Surrogate-model predictions

ML-estimated r²SCAN run on Si, Cr interstitial migration, +2 charge state finished: migration barrier = 0.78 eV
ML-estimated r²SCAN run on CdTe, Ti interstitial migration, +2 charge state finished: migration barrier = 0.81 eV